Within ML-r2SCAN+U, the (211) surface of SnF4 (tin fluoride) (I4_1/a, #88) (from the bulk band edges) is found to have an ionization energy of 11.2 eV.
Within ML-hybrid DFT (HSE06), the C12F12Cl4Cu2N6(11-1) surface (C2/c, #15) (from the bulk band edges) is found to have an ionization energy of 7.6 eV.
Within ML-DFT (r2SCAN), the GaLaOS2(010) surface (Pbcm, #57) (from the bulk band edges) is found to have an ionization energy of 6.3 eV.
The (01-12) surface of MgHfO3 (magnesium hafnium oxide) (R-3, #148) (from the bulk band edges) was studied in ML-hybrid DFT (HSE06), where its ionization energy equals 7.1 eV.
Within ML-DFT (r2SCAN), the Gd2BaKONI4(113) surface (C2/m, #12) (from the bulk band edges) is found to have an ionization energy of 4.9 eV.
The (010) surface of CaTcO4Cl·2H2O (Cmcm) (from the bulk band edges) was studied in ML-DFT (r2SCAN), where its ionization energy equals 7.5 eV.
the C26H26O8(011) surface (P-1, #2) (from the bulk band edges) was studied in ML-hybrid DFT (HSE06), where its ionization energy equals 6.0 eV.
the SrS2C2N2(001) surface (C2/c, #15) (from the bulk band edges) was studied in ML-DFT (r2SCAN), where its ionization energy equals 7.0 eV.
the ordered Ba0.5Ca0.5O(001) surface (I4_1/amd, #141) (from the bulk band edges) was studied in ML-DFT (r2SCAN), where its ionization energy equals 3.3 eV.
Within ML-DFT (r2SCAN), the NaUO5Fe(100) surface (Pbcm, #57) (from the bulk band edges) is found to have an ionization energy of 5.5 eV.
Within ML-DFT (r2SCAN), the (50-1) surface of Hf3GeSi2O12 (C2/c) (from the bulk band edges) is found to have an ionization energy of 8.0 eV.
Within ML-DFT (r2SCAN), the (111) surface of Cs2MgGe4 (cesium magnesium germanide) (F-43m, #216) (from the bulk band edges) is found to have an ionization energy of 2.9 eV.
the ordered Zr0.25Ti0.75O2(010) surface (P-1, #2) (from the bulk band edges) was studied in ML-DFT (r2SCAN), where its ionization energy equals 7.6 eV.
the double perovskite WNiSr2O6(001) surface (I4/m, #87) (from the bulk band edges) was studied in ML-hybrid DFT (HSE06), where its ionization energy equals 5.1 eV.
The (12-1) surface of Pb17BiTi6O36 (lead bismuth titanium oxide) (Pm, #6) (from the bulk band edges) was studied in ML-r2SCAN+U, where its ionization energy equals 5.4 eV.
The (21-34) surface of NiMnSn2O6 (R-3) (from the bulk band edges) was studied in ML-hybrid DFT (HSE06), where its ionization energy equals 6.4 eV.
Within ML-hybrid DFT (HSE06), the (110) surface of Li4VF7 (lithium vanadium fluoride) (F-43m, #216) (from the bulk band edges) is found to have an ionization energy of 7.1 eV.
Within ML-hybrid DFT (HSE06), the Zn8SiHg3Se4S4O4(010) surface (Pc, #7) (from the bulk band edges) is found to have an ionization energy of 6.1 eV.
the AlLiSr3H4N10(010) surface (P-1, #2) (from the bulk band edges) was studied in ML-DFT (r2SCAN), where its ionization energy equals 3.7 eV.
Within ML-DFT (r2SCAN), the VFr5H4O7(010) surface (Pbcm, #57) (from the bulk band edges) is found to have an ionization energy of 3.9 eV.
the PrOF(2-1-16) surface (R3, #146) (from the bulk band edges) was studied in ML-hybrid DFT (HSE06) (remark: 4f levels left out), where its ionization energy equals 6.9 eV.
Within ML-r2SCAN+rVV10, the (11-1) surface of AgAlSe2 (silver aluminum selenide) (C2, #5) (from the bulk band edges) is found to have an ionization energy of 6.0 eV.
The (110) surface of MgMn4S5 (magnesium manganese sulfide) (I4/mmm, #139) (from the bulk band edges) was studied in ML-DFT (r2SCAN), where its ionization energy equals 4.9 eV.
Within ML-DFT (r2SCAN), the LiScI4O12(010) surface (P-1, #2) (from the bulk band edges) is found to have an ionization energy of 7.6 eV.